Estimates, from a fitted model

# ML-estimated band gap energy [eV]; ML-estimated modulus of compression [GPa]; ML-estimated energy of formation [eV/at.]
K2ZnIn2Si4S13: 3.13 28.3 -1.00
La3FeAlS7: 1.69 62 -1.98
AlTa0.95P0.05O4: 5.01 210 -3.24
LaAl2N3: 3.47 151 -1.62
Li0.05Ni0.95O: 3.90 188 -1.28
K2Pd3S4: 1.61 25.8 -0.78
Sr3Ag4Ge2S9: 2.04 49.7 -1.03
Bi1.88Sm0.12Te3: 0.19 36.0 -0.24